A fitted model's guesses for real and hypothetical materials (not first-principles results):

ML-r2SCAN with HSE06 band edges run on trigonal MgPb4O5 in P3m1, chlorine dopant on an oxygen site (ClO), growth conditions giving the lowest defect formation energy (remark: further charges may be stable) finished: midgap formation energy = 0.7 eV
ML-r2SCAN+rVV10 with HSE06 band edges run on rhombohedral CuSbS3 in R-3, vacant antimony site (VSb), growth conditions giving the lowest defect formation energy (remark: further charges may be stable) finished: midgap formation energy = 2.2 eV
ML-r2SCAN with HSE06 band edges run on tilasite (CaMg(AsO4)F), nitrogen dopant on an oxygen site (NO), growth conditions giving the lowest defect formation energy (remark: further charges may be stable) finished: midgap formation energy = 3.3 eV
ML-r2SCAN with HSE06 band edges run on BaSr4Au2O8 in I4/mmm, K on Ba's site, in the growth that favours it most (remark: further charges may be stable) finished: midgap formation energy = 0.0 eV
ML-r2SCAN with HSE06 band edges run on monoclinic Ag2Al2TeS3 in C2, nitrogen dopant on a sulfur site (NS), growth conditions giving the lowest defect formation energy (remark: further charges may be stable) finished: midgap formation energy = 2.1 eV
ML-r2SCAN with HSE06 band edges run on YNiSb in F-43m, I on Sb's site, in the growth that favours it most (remark: further charges may be stable) finished: midgap formation energy = 1.3 eV
ML-r2SCAN with HSE06 band edges run on monoclinic Ba4Ga2O7 in P21/c, fluorine dopant on an oxygen site (FO), growth conditions giving the lowest defect formation energy (remark: further charges may be stable) finished: midgap formation energy = 0.1 eV
ML-r2SCAN+rVV10 with HSE06 band edges run on Ce3InS6 in P21212, Ce on In's site, in the growth that favours it most (remark: further charges may be stable) finished: midgap formation energy = 0.8 eV
ML-r2SCAN with HSE06 band edges run on monoclinic LaNb3O9 in C2/m, vacant niobium site (VNb), growth conditions giving the lowest defect formation energy (remark: further charges may be stable) finished: midgap formation energy = 5.1 eV
ML-r2SCAN with HSE06 band edges run on orthorhombic Ca2AgBiS4 in Fmm2, ruthenium dopant on a silver site (RuAg), growth conditions giving the lowest defect formation energy (remark: further charges may be stable) finished: midgap formation energy = 1.2 eV
an ML model of the study of a defect (r2SCAN, against HSE06's band edges) run on tetragonal Ba4Pu3O10 in I4/mmm, interstitial hydrogen atom (H_i) (remark: further charges may be stable) finished: formation energy of the defect with the Fermi level at mid-gap, under growth conditions that favour it = 0.5 eV
an ML model of the study of a defect (r2SCAN, against HSE06's band edges) run on rhombohedral ordered Ga0.5Al1.5O3 in R-3, interstitial arsenic atom (As_i) (remark: further charges may be stable) finished: formation energy of the defect with the Fermi level at mid-gap, under growth conditions that favour it = 8.5 eV